Sc3V2Ag6Ge6Pd4 in R3m | ML-r²SCAN | reflectance (633 nm) 52.2 %
W2RhAu in P4/mmm | ML-r²SCAN | reflectance (633 nm) 62.3 %
Y9Ni2B6Rh in P4/nmm | ML-r²SCAN | reflectance (633 nm) 49.9 %
Sc4CuRh3 in P4/mmm | ML-r²SCAN | reflectance (633 nm) 55.7 %
Y2FeAgBi in P4/mmm | ML-r²SCAN | reflectance (633 nm) 47.9 %
Mg2ScIrPt in P4_2/mcm | ML-r²SCAN | reflectance (633 nm) 65.7 %
Mn2Rh3AgIn2 in Cmmm | ML-r²SCAN | reflectance (633 nm) 53.5 %
Zr3Al7 in C2/m | ML-r²SCAN | reflectance (633 nm) 53.9 %